Machine-learning estimates, not calculations

formula, theory, remark, interface separation energy [J/m²]
magnesium metavanadate (10-1)/calcium titanium silicate (100), ML-r2SCAN+rVV10, -, 1.23
Pd3Te2(010)/cadmium fluoride (110), ML-r2SCAN+rVV10, this method failed a lab check: work of separation, 0.78
P-4m2 InGaSb2(100) [zincblende (110)] on P42/mnm MnO2(110), ML-r2SCAN+rVV10, -, 1.47
P63/mcm Hf5Si3(10-10) on Im-3m Ta(110), ML-r2SCAN+rVV10, -, 4.39
ferroelectric orthorhombic hafnium oxide (210)/zinc germanium nitride (010), ML-r2SCAN+rVV10, -, 1.94
Cc Cu2SiSe3(010) on P-4m2 Si3Ge(112) [diamond structure (110)], ML-r2SCAN+rVV10, -, 2.01
I4/m Ga2Te5(100) on I222 Ag2BaSnS4(010), ML-r2SCAN+rVV10, -, 0.62
BiTi8O7(010)/silver(111), ML-r2SCAN+rVV10, -, 1.31
tin disulfide (0001)/Cu2HgSiTe4(103), ML-r2SCAN+rVV10, -, 0.24
LiPb(10-11)/NdZn(110), ML-r2SCAN+rVV10, -, 1.65
Im-3m Ta(111) on Pm-3m TmTl(111), ML-r2SCAN+rVV10, -, 2.9
thallium(0001)/lead(100), ML-r2SCAN+rVV10, -, 0.85
CuAl(11-2)/copper zinc germanium sulfide (110), ML-r2SCAN+rVV10, this method failed a lab check: work of separation, 1.21
Ba3SnO(110)/tin monoxide (001), ML-r2SCAN+rVV10, this method failed a lab check: work of separation, 0.47
lead sesquioxide (100)/zinc metavanadate (001), ML-r2SCAN+rVV10, -, 0.78
FeNi3(110)/samarium oxysulfide (0001), ML-r2SCAN+rVV10, this method failed a lab check: work of separation, 2.15
P63/mmc Mg(10-10) on 4H SiC(10-10), ML-r2SCAN+rVV10, this method failed a lab check: work of separation, 2.5
Mn2Au(001)/Nb3Te4(10-10), ML-r2SCAN+rVV10, -, 1.86
tantalum(111)/potassium oxide (111), ML-r2SCAN+rVV10, this method failed a lab check: work of separation, 2.41
Pt3Ge2(001)/Pt2Si3(10-10), ML-r2SCAN+rVV10, -, 2.03
dizirconium silicide (101)/scandium monogermanide (010), ML-r2SCAN+rVV10, -, 2.19
Pm-3m TiIr3(100) on R-3m CdCl2(0001), ML-r2SCAN+rVV10, this method failed a lab check: work of separation, 1.06
P4/mmm Ba2Nb5O9(001) on P4/mmm TiAlN2(001) [rock salt (100)], ML-r2SCAN+rVV10, -, 3.05
Cu2SiS3(010)/Ag2BaGeS4(110), ML-r2SCAN+rVV10, -, 0.64